Estimated by a model fitted to DFT

* P63mc PbI2(0001) [4H polytype] on R-3m NiCl2(0001): surrogate r2SCAN+rVV10 work of separation 0.2 J m-2